Q: What does ML-DFT-r2SCAN give for platinum germanide (Pt₄Ge₅) (P6₃/mmc)?
A: The sunlight absorbed by an opaque piece is 37 %.

Q: What does ML-DFT-r2SCAN give for strontium palladium silicide (Sr₂Pd₃Si₅) (Ibam)?
A: The sunlight absorbed by an opaque piece is 40 %.

Q: What does ML-DFT-r2SCAN give for intermetallic Ca₂In₁₁Cu₄Ir₂ (I4/mmm)?
A: The sunlight absorbed by an opaque piece is 33 %.

Task: estimate the ML-r2SCAN+rVV10 result for ruthenium telluride (RuTe) (P4/nmm).
Answer: sunlight absorbed by an opaque piece 53 %

Q: What does ML-DFT-r2SCAN give for Pd8Pt2Al (C2/m)?
A: The sunlight absorbed by an opaque piece is 26 %.

Q: What does ML-DFT-r2SCAN give for intermetallic Mn₂FePd₆Pt₃ (P4/nmm)?
A: The sunlight absorbed by an opaque piece is 32 %.

Q: What does ML-DFT-r2SCAN give for GaMn₃TiGe₂N (Pm3̄m)?
A: The sunlight absorbed by an opaque piece is 43 %.

Task: estimate the ML-DFT-r2SCAN result for intermetallic TaPdCu (Pnma).
Answer: sunlight absorbed by an opaque piece 42 %

Task: estimate the ML-DFT-r2SCAN result for intermetallic Sc₄Mg₃Sr (P4/mmm).
Answer: sunlight absorbed by an opaque piece 42 %

Q: What does ML-DFT-r2SCAN give for Al3Co8B2N6 (P-4m2)?
A: The sunlight absorbed by an opaque piece is 49 %.

Task: estimate the ML-DFT-r2SCAN result for intermetallic BaTi₆Cu₄Ni₅ (R3̄m).
Answer: sunlight absorbed by an opaque piece 44 %

Q: What does ML-DFT-r2SCAN give for intermetallic InBaSn (F4̄3m)?
A: The sunlight absorbed by an opaque piece is 47 %.

Q: What does ML-DFT-r2SCAN give for intermetallic Ca₂Al₃Sn (Cm)?
A: The sunlight absorbed by an opaque piece is 42 %.

Q: What does ML-DFT-r2SCAN give for ytterbium silver fluoride (YbAgF₄) (P4/mmm)?
A: The sunlight absorbed by an opaque piece is 85 %.

Q: What does ML-DFT-r2SCAN give for intermetallic CrMn₃Ni₁₂ (P4/mmm)?
A: The sunlight absorbed by an opaque piece is 37 %.

Task: estimate the ML-DFT-r2SCAN result for intermetallic Cu₁₉Sn₁₆ (P1).
Answer: sunlight absorbed by an opaque piece 24 %

Q: What does ML-DFT-r2SCAN give for La2Ga5Co3Sn3Pd4 (P2)?
A: The sunlight absorbed by an opaque piece is 44 %.

Q: What does ML-DFT-r2SCAN give for intermetallic Ca₃Rh₄Sn₂ (C2/m)?
A: The sunlight absorbed by an opaque piece is 43 %.

Q: What does ML-DFT-r2SCAN give for B2 PuAs?
A: The sunlight absorbed by an opaque piece is 53 %.

Q: What does ML-DFT-r2SCAN give for intermetallic Co₂Be (I4/mcm)?
A: The sunlight absorbed by an opaque piece is 34 %.

Task: estimate the ML-DFT-r2SCAN result for intermetallic Ru₂HfGa (P4/mmm).
Answer: sunlight absorbed by an opaque piece 50 %

Q: What does ML-DFT-r2SCAN give for intermetallic Nb₆BeSn (Pm3̄)?
A: The sunlight absorbed by an opaque piece is 36 %.

Q: What does ML-DFT-r2SCAN give for intermetallic Er₃Au₃Y₈ (Immm)?
A: The sunlight absorbed by an opaque piece is 44 %.

Task: estimate the ML-DFT-r2SCAN result for intermetallic MgRh₂Ga₃ (P4/mmm).
Answer: sunlight absorbed by an opaque piece 39 %

Q: What does ML-DFT-r2SCAN give for ScNiCu2 (I4/mmm)?
A: The sunlight absorbed by an opaque piece is 46 %.

Q: What does ML-DFT-r2SCAN give for intermetallic SrAu₄ZnAl₂ (R3̄m)?
A: The sunlight absorbed by an opaque piece is 29 %.

Q: What does ML-DFT-r2SCAN give for TaNiIrZn (I-4m2)?
A: The sunlight absorbed by an opaque piece is 44 %.

Q: What does ML-DFT-r2SCAN give for CaRhMnAl2 (P4/nmm)?
A: The sunlight absorbed by an opaque piece is 38 %.

Task: estimate the ML-DFT-r2SCAN result for intermetallic Ca₆In₂Ga (Fmmm).
Answer: sunlight absorbed by an opaque piece 33 %

Q: What does ML-DFT-r2SCAN give for Be₆Co₂P₂Rh (P4̄2₁m)?
A: The sunlight absorbed by an opaque piece is 48 %.

Q: What does ML-DFT-r2SCAN give for intermetallic LaGa₂ (I4₁/amd)?
A: The sunlight absorbed by an opaque piece is 52 %.

Task: estimate the ML-DFT-r2SCAN result for SiPd5Sn (P4/mmm).
Answer: sunlight absorbed by an opaque piece 38 %